Estimates for ideal, clean interfaces

We ran ML-estimated r2SCAN+rVV10 on Fm-3m Ag(100) on P4/nmm ZrSiS(001) and found that its work of separation is 0.9 J/m².
When CoSi$_2$ (110)/K$_3$OI (110) is calculated with ML-estimated r2SCAN+rVV10 (remark: this method failed a lab check: work of separation), the work of separation is 0.6 J/m².
We ran ML-estimated r2SCAN+rVV10 on KLaS$_2$ (10-14)/GaO$_2$H (100) and found that its work of separation is 0.7 J/m².
We ran ML-estimated r2SCAN+rVV10 on Co$_2$MnGe (100)/Nb (111) and found that its work of separation is 4.8 J/m².
When VB$_2$ (10-12)/KPrS$_2$ (10-14) is calculated with ML-estimated r2SCAN+rVV10 (remark: this method failed a lab check: work of separation), the work of separation is 1.4 J/m².
We ran ML-estimated r2SCAN+rVV10 on AgBr (111)/GaAs (111)B and found that its work of separation is 1 J/m².
When Ca$_5$P$_3$O$_{12}$F (0001)/CdAs$_2$ (100) is calculated with ML-estimated r2SCAN+rVV10, the work of separation is 0.7 J/m².
When a CoAl (110) coating on La-terminated La$_2$SiO$_5$ (010) is calculated with ML-estimated r2SCAN+rVV10 (remark: this method failed a lab check: a work of adhesion's change between two substrates), the work of separation is 1.2 J/m².
When YbPd (110)/PdTe$_2$ (0001) is calculated with ML-estimated r2SCAN+rVV10, the work of separation is 2 J/m².
We ran ML-estimated r2SCAN+rVV10 on Ta$_2$N (0001)/V$_2$GaC (0001) and found that its work of separation is 6.6 J/m².
We ran ML-estimated r2SCAN+rVV10 on RhSi (111)/hexagonal GaN (0001)A (remark: this method failed a lab check: work of separation) and found that its work of separation is 4.4 J/m².
When AlB2-type YSi$_2$ (10-10)/Cr$_2$AlC (0001) is calculated with ML-estimated r2SCAN+rVV10, the work of separation is 3.9 J/m².
When TaS$_2$ (0001)/TiS$_3$ (001) is calculated with ML-estimated r2SCAN+rVV10 (remark: this method failed a lab check: work of separation), the work of separation is 0.3 J/m².
When ZrIr$_3$ (110)/AlGaN$_2$ (100) [wurtzite (11-20)] is calculated with ML-estimated r2SCAN+rVV10 (remark: this method failed a lab check: work of separation), the work of separation is 2.8 J/m².
When Ti$_3$Se$_4$ (10-10)/SrAg$_5$ (11-21) is calculated with ML-estimated r2SCAN+rVV10, the work of separation is 1.2 J/m².
We ran ML-estimated r2SCAN+rVV10 on Cu$_3$Al (100)/Pa (101) and found that its work of separation is 3.3 J/m².
When Zr$_2$Se (110)/ZrS$_3$ (001) is calculated with ML-estimated r2SCAN+rVV10 (remark: this method failed a lab check: work of separation), the work of separation is 2.7 J/m².
When Pm-3m TbHg(110) on R-3m SrSn2As2(0001) is calculated with ML-estimated r2SCAN+rVV10, the work of separation is 1.2 J/m².
When V$_3$B$_2$ (100)/AlAs (110) is calculated with ML-estimated r2SCAN+rVV10 (remark: this method failed a lab check: work of separation), the work of separation is 3.3 J/m².
We ran ML-estimated r2SCAN+rVV10 on Li$_3$P (10-10)/FeGa$_3$ (111) and found that its work of separation is 1.2 J/m².
We ran ML-estimated r2SCAN+rVV10 on Im-3m Cr(100) on Fm-3m ThP(100) and found that its work of separation is 2.3 J/m².
When Co$_2$MnGe (100)/Al$_4$C$_3$ (0001) is calculated with ML-estimated r2SCAN+rVV10 (remark: this method failed a lab check: work of separation), the work of separation is 2.7 J/m².
We ran ML-estimated r2SCAN+rVV10 on P63/mmc NiSb(0001) on I4/m Ti4O5(101) and found that its work of separation is 3.5 J/m².
We ran ML-estimated r2SCAN+rVV10 on Re(0001) on MgTiO3(10−14) (ilmenite structure) (remark: this method failed a lab check: a work of adhesion's change between two substrates) and found that its work of separation is 1.4 J/m².